ML estimates

Compound; Symmetry; Method; γ_surf [J m-2]
Sr3FeSb2O9 (0001) surface; R3m; ML-r2SCAN; 0.96